According to ML-r²SCAN+rVV10, K4MgZnSn4As8 (space group P3m1, trigonal) has a Young's modulus of 54 GPa. According to ML-r²SCAN+rVV10, Sr2Sc2InPt3 (space group P213, cubic) has a Young's modulus of 52 GPa. At the ML-r²SCAN+U level, W2O5 (space group P-1, triclinic) shows a Young's modulus of 182 GPa. According to ML-DFT-r2SCAN, Nb3Ir2PtAl2Sb (space group I-4m2, tetragonal) has a Young's modulus of 228 GPa. According to ML-DFT-r2SCAN, Sr2Pd3InFe4 (space group P-4m2) has a Young's modulus of 71 GPa. At the ML-r²SCAN+rVV10 level, Sc2RhGe (space group Amm2, orthorhombic) shows a Young's modulus of 104 GPa. According to ML-DFT-r2SCAN, LaSb6As3O22 (space group Cm, monoclinic) has a Young's modulus of 141 GPa. According to ML-DFT-r2SCAN, NbPd5Ca (space group P4/mmm) has a Young's modulus of 161 GPa. At the ML-r²SCAN+rVV10 level, Ca3InBi2N (space group Immm) shows a Young's modulus of 70 GPa. At the ML-DFT-r2SCAN level, LiHf2Ta3P6 (space group P1, triclinic) shows a Young's modulus of 226 GPa. At the ML-DFT-r2SCAN level, PdSbO4 (space group P31, trigonal) shows a Young's modulus of 178 GPa. At the ML-DFT-r2SCAN level, AgAu6Sb (space group P4/mmm, tetragonal) shows a Young's modulus of 41.8 GPa.